Surrogate-model predictions

When cubic RuAl(111) with a hexagonal NdGa2(0001) overlayer is calculated with ML-estimated r²SCAN+rVV10, the work of separation per unit area is 4.7 J m⁻². We ran ML-estimated r²SCAN+rVV10 on a film of Ir(001) on WO2(100) (remark: this method has passed no lab check, and failed one on pairs that react) and found that its interface separation energy is 2.5 J m⁻². We ran ML-estimated r²SCAN+rVV10 on rhombohedral Bi2Te2S(0001) with a rhombohedral BaSnF6(11-20) overlayer and found that its work of separation per unit area is 0.2 J m⁻². We ran ML-estimated r²SCAN+rVV10 on a film of Al3Sc(111) on TiSi(110) (remark: this method has passed no lab check, and failed one on pairs that react) and found that its interface separation energy is 2.3 J m⁻². When a film of Re(0001) on RhSi(110) is calculated with ML-estimated r²SCAN+rVV10 (remark: this method has passed no lab check, and failed one on pairs that react), the interface separation energy is 3.8 J m⁻². We ran ML-estimated r²SCAN+rVV10 on a film of AgMg(110) on KCl(110) (remark: this method failed a lab check: a work of adhesion's change between two substrates) and found that its interface separation energy is 0.4 J m⁻². When rhombohedral CaCN2(01-12) with a cubic AuZn(111) overlayer is calculated with ML-estimated r²SCAN+rVV10 (remark: this method failed a lab check: work of separation), the work of separation per unit area is 0.9 J m⁻². When orthorhombic Ag2SeO4(011) with a hexagonal TaB2(10-11) overlayer is calculated with ML-estimated r²SCAN+rVV10 (remark: this method failed a lab check: work of separation), the work of separation per unit area is 1.4 J m⁻². When cubic BaZrO3(110) with a cubic BaSnO3(110) overlayer is calculated with ML-estimated r²SCAN+rVV10, the work of separation per unit area is 3.3 J m⁻². When hexagonal InN(10-10) with an orthorhombic Ag2SeO4(001) overlayer is calculated with ML-estimated r²SCAN+rVV10, the work of separation per unit area is 1.2 J m⁻². When orthorhombic ThSe2(101) with a cubic Cu(110) overlayer is calculated with ML-estimated r²SCAN+rVV10 (remark: this method failed a lab check: work of separation), the work of separation per unit area is 1.5 J m⁻². When rhombohedral ScAlCO(01-12) with a cubic HgPo(100) overlayer is calculated with ML-estimated r²SCAN+rVV10 (remark: this method failed a lab check: work of separation), the work of separation per unit area is 1 J m⁻². We ran ML-estimated r²SCAN+rVV10 on orthorhombic YGe3(001) with an orthorhombic CrB(010) overlayer and found that its work of separation per unit area is 3.8 J m⁻². We ran ML-estimated r²SCAN+rVV10 on hexagonal WN(0001) with a cubic Ir(110) overlayer and found that its work of separation per unit area is 6.4 J m⁻². When P-3m1 ZrTe2(0001) on P-3m1 Ni2In3(0001) is calculated with ML-estimated r²SCAN+rVV10, the work of separation per unit area is 0.7 J m⁻². We ran ML-estimated r²SCAN+rVV10 on cubic Na2Te(110) with a trigonal Li2ZrF6(10-10) overlayer and found that its work of separation per unit area is 0.4 J m⁻². When orthorhombic BiTaO4(010) with an orthorhombic YScO3(110) overlayer is calculated with ML-estimated r²SCAN+rVV10, the work of separation per unit area is 1.2 J m⁻². When Cmce Ga(111) on Cmcm ZrSi2(021) is calculated with ML-estimated r²SCAN+rVV10, the work of separation per unit area is 1.7 J m⁻². We ran ML-estimated r²SCAN+rVV10 on cubic K2PdCl6(100) with a cubic NbO(100) overlayer (remark: this method failed a lab check: work of separation) and found that its work of separation per unit area is 2 J m⁻². When TiSi2(010) (Fddd) with a monoclinic Pt3Si(11-1) overlayer is calculated with ML-estimated r²SCAN+rVV10, the work of separation per unit area is 3.9 J m⁻². We ran ML-estimated r²SCAN+rVV10 on cubic LiTl(111) with a tetragonal Nb5Si3(101) overlayer and found that its work of separation per unit area is 2 J m⁻². We ran ML-estimated r²SCAN+rVV10 on a film of Pd(001) on La2SiO5(−101) (remark: this method failed a lab check: a work of adhesion's change between two substrates) and found that its interface separation energy is 1.2 J m⁻². When Fm-3m InTe(100) on Pbam Ti9Se2(010) is calculated with ML-estimated r²SCAN+rVV10, the work of separation per unit area is 1.4 J m⁻². We ran ML-estimated r²SCAN+rVV10 on tetragonal Pr2O2Te(103) with a rhombohedral LiPb(01-12) overlayer (remark: this method failed a lab check: work of separation) and found that its work of separation per unit area is 0.7 J m⁻².